Estimates for ideal, clean interfaces

fcc Cu(110) on top of monoclinic As2Se3(010) was studied in ML-r2SCAN+rVV10 (remark: this method failed a lab check: work of separation), where its work of separation W_sep equals 1.13 J/m^2.